Output of a DFT surrogate for materials that may not exist (not first-principles results):

ML-r2SCAN meta-GGA gives the (211) surface of YHfMo (Imma) a work function of 3.40 eV.
ML-r2SCAN+rVV10 predicts that the Sb(011̄2)/monolayer WSe₂ contact has a unrelaxed work of separation of 0.35 J/m².
an ML model of the study of a defect (r2SCAN, against HSE06's band edges, with one trapped carrier's self-interaction removed) gives Sn in an interstitial position in tetragonal HfTiO₄ (hafnium titanium oxide) (I4₁md, #109) (remark: further charges may be stable) a defect's formation energy in mid-gap, under the growth that favours it of -0.22 eV.
ML-r2SCAN meta-GGA predicts that a film of Sc₅Si₃ on Si(111), with Ga segregated at the interface has an interface energy of 0.55 J/m².